C<sub>12</sub>N<sub>2</sub>Br<sub>2</sub>F<sub>8</sub> (P2<sub>1</sub>/c), (100) slab
functional: ML-r2SCAN+D4
γ<sub>surf</sub>: 0.10 J m-2